Values estimated by a neural network for real and hypothetical materials:

| Crystal | Symmetry | System | Functional | Remark | Result |
|---|---|---|---|---|---|
| tetragonal MgGa2GeN4 | I-42m, tetragonal | Li at the Mg position (Li_Mg), in the growth regime where the defect forms most readily | ML-r2SCAN with HSE06 band edges | further charges may be stable | formation energy for E_F in the middle of the band gap 1.47 eV |
| orthorhombic calcium magnesium silicide (CaMgSi) | Pnma, orthorhombic | La at the Ca position (La_Ca), in the growth regime where the defect forms most readily | ML-r2SCAN with HSE06 band edges | further charges may be stable | formation energy for E_F in the middle of the band gap 0.21 eV |
| orthorhombic CsTaB2O6 | Pmn21, orthorhombic | Cl at the O position (Cl_O), in the growth regime where the defect forms most readily | ML-r2SCAN with HSE06 band edges | further charges may be stable | formation energy for E_F in the middle of the band gap 0.01 eV |
| La3CuGeSe7 | P63 | Er on Cu's site, in the growth that favours it most | ML-r2SCAN+rVV10 with HSE06 band edges | further charges may be stable | formation energy for E_F in the middle of the band gap 1.81 eV |
| YRuO3 | Pnma | interstitial Cu, in the growth that favours it most | ML-r2SCAN with HSE06 band edges | further charges may be stable | formation energy for E_F in the middle of the band gap 3.70 eV |
| rhombohedral Zn3GaAlSe6 | R3, rhombohedral | Sn at the Zn position (Sn_Zn), in the growth regime where the defect forms most readily | ML-r2SCAN with HSE06 band edges | further charges may be stable | formation energy for E_F in the middle of the band gap 1.14 eV |
| Li2Zn6Se4S3 | P3m1 | interstitial P | an ML model of the study of a defect (r2SCAN+rVV10, against HSE06's band edges) | further charges may be stable | ΔH_f of the defect at E_F = E_VBM + E_g/2 in its most favorable growth limit 2.81 eV |
| monoclinic ordered Ge0.4375Si0.5625 | Pm, monoclinic | Al at the Ge position (Al_Ge), in the growth regime where the defect forms most readily | ML-r2SCAN with HSE06 band edges | further charges may be stable | formation energy for E_F in the middle of the band gap 0.27 eV |
| AgCuGa2O4 | P-6m2 | interstitial Au, in the growth that favours it most | ML-r2SCAN with HSE06 band edges | further charges may be stable | formation energy for E_F in the middle of the band gap 3.49 eV |
| HgCd2S3 | Cc | F on S's site | an ML model of the study of a defect (r2SCAN+rVV10, against HSE06's band edges) | further charges may be stable | ΔH_f of the defect at E_F = E_VBM + E_g/2 in its most favorable growth limit 0.58 eV |
| rhombohedral magnesium indium selenide (MgIn2Se4) | R-3m, rhombohedral | In-site vacancy (V_In), in the growth regime where the defect forms most readily | ML-r2SCAN with HSE06 band edges | further charges may be stable | formation energy for E_F in the middle of the band gap 1.52 eV |
| tetragonal Mg2Cd3TeS4 | I-4m2, tetragonal | Co at the Mg position (Co_Mg) | an ML model of the study of a defect (r2SCAN+rVV10, against HSE06's band edges, with one trapped carrier's self-interaction removed) | further charges may be stable | ΔH_f of the defect at E_F = E_VBM + E_g/2 in its most favorable growth limit 0.18 eV |
| orthorhombic Sr2ZnS3 | Pnma, orthorhombic | Sr-on-Zn antisite (Sr_Zn), in the growth regime where the defect forms most readily | ML-r2SCAN with HSE06 band edges | further charges may be stable | formation energy for E_F in the middle of the band gap 2.10 eV |
| Mn2RuO6 | P42/mnm | Rh on Ru's site, in the growth that favours it most | ML-r2SCAN with HSE06 band edges | further charges may be stable | formation energy for E_F in the middle of the band gap 0.41 eV |
| monoclinic cadmium tetraphosphide (CdP4) | P21/c, monoclinic | Si at the P position (Si_P), in the growth regime where the defect forms most readily | ML-r2SCAN with HSE06 band edges | further charges may be stable | formation energy for E_F in the middle of the band gap 0.42 eV |
| tetragonal Be2SnSiAs4 | I-4, tetragonal | Sn-site vacancy (V_Sn), in the growth regime where the defect forms most readily | ML-r2SCAN+rVV10 with HSE06 band edges | further charges may be stable | formation energy for E_F in the middle of the band gap 2.57 eV |
| monoclinic Sr4CaGe4S15 | P21/c, monoclinic | N at the S position (N_S), in the growth regime where the defect forms most readily | ML-r2SCAN with HSE06 band edges | further charges may be stable | formation energy for E_F in the middle of the band gap 2.67 eV |
| tetragonal RbAgO | I4/mmm, tetragonal | Ag self-interstitial (Ag_i), in the growth regime where the defect forms most readily | ML-r2SCAN+rVV10 with HSE06 band edges | further charges may be stable | formation energy for E_F in the middle of the band gap 1.73 eV |
| C11H10AgN3O3 | P2/c | interstitial O, in the growth that favours it most | ML-r2SCAN with HSE06 band edges | further charges may be stable | formation energy for E_F in the middle of the band gap 1.66 eV |
| triclinic Lu7Ta3O18 | P1, triclinic | Lu-site vacancy (V_Lu), in the growth regime where the defect forms most readily | ML-r2SCAN with HSE06 band edges | further charges may be stable | formation energy for E_F in the middle of the band gap 1.47 eV |
| rhombohedral ordered Sn0.125Ge0.875Te | R3m, rhombohedral | Sb at the Sn position (Sb_Sn), in the growth regime where the defect forms most readily | ML-r2SCAN+rVV10 with HSE06 band edges | further charges may be stable | formation energy for E_F in the middle of the band gap 0.52 eV |
| orthorhombic CaNaSF | Pccm, orthorhombic | La at the Ca position (La_Ca) | an ML model of the study of a defect (r2SCAN+rVV10, against HSE06's band edges) | further charges may be stable | ΔH_f of the defect at E_F = E_VBM + E_g/2 in its most favorable growth limit -0.37 eV |
| SnB4O7 | Pmn21 | N on O's site | an ML model of the study of a defect (r2SCAN, against HSE06's band edges, with one trapped carrier's self-interaction removed) | further charges may be stable | ΔH_f of the defect at E_F = E_VBM + E_g/2 in its most favorable growth limit 0.60 eV |
| monoclinic C2Te2F6 | P21/c, monoclinic | H in an interstitial position (H_i) | an ML model of the study of a defect (r2SCAN+rVV10, against HSE06's band edges) | further charges may be stable | ΔH_f of the defect at E_F = E_VBM + E_g/2 in its most favorable growth limit 1.16 eV |